Surrogate-model predictions

{"compound": "TaNi2(110)/BaAgP(11-20) junction", "method": "ML-predicted r2SCAN+rVV10", "remark": "this method failed a lab check: work of separation", "work of separation per unit area [J/m^2]": 2.32}
{"compound": "KLaTe2(10-14)/PtP2(110) junction", "method": "ML-predicted r2SCAN+rVV10", "work of separation per unit area [J/m^2]": 0.72}
{"compound": "ThN(111)/TeO3(0001) junction", "method": "ML-predicted r2SCAN+rVV10", "remark": "this method failed a lab check: work of separation", "work of separation per unit area [J/m^2]": 10.24}
{"compound": "CuPd(110)/ζ-Fe2N-type W2C(111) stack", "method": "ML-predicted r2SCAN+rVV10", "remark": "this method has passed no lab check, and failed one on pairs that react", "interface separation energy [J/m^2]": 3.66}
{"compound": "BaHI(001)/KO(010) junction", "method": "ML-predicted r2SCAN+rVV10", "work of separation per unit area [J/m^2]": 0.25}
{"compound": "NbP(001)/monoclinic BiVO4(110) junction", "method": "ML-predicted r2SCAN+rVV10", "remark": "this method failed a lab check: work of separation", "work of separation per unit area [J/m^2]": 2.7}
{"compound": "Ta2Te3(20-1)/Ti2O3(0001) junction", "method": "ML-predicted r2SCAN+rVV10", "work of separation per unit area [J/m^2]": 1.12}
{"compound": "Fm-3m Al(100) on P-4m2 AlInAs2(112) [zincblende (110)]", "method": "ML-predicted r2SCAN+rVV10", "remark": "this method failed a lab check: work of separation", "work of separation per unit area [J/m^2]": 1.08}
{"compound": "HgF2(110)/ZnF2(100) junction", "method": "ML-predicted r2SCAN+rVV10", "work of separation per unit area [J/m^2]": 0.56}
{"compound": "TmIn3(100)/Ta2C(10-10) junction", "method": "ML-predicted r2SCAN+rVV10", "work of separation per unit area [J/m^2]": 3.71}
{"compound": "Ti3AlC2(0001)/PtSn2(111) junction", "method": "ML-predicted r2SCAN+rVV10", "work of separation per unit area [J/m^2]": 2.85}
{"compound": "Zr(10-10)/KNdS2(0001) junction", "method": "ML-predicted r2SCAN+rVV10", "remark": "this method failed a lab check: work of separation", "work of separation per unit area [J/m^2]": 0.4}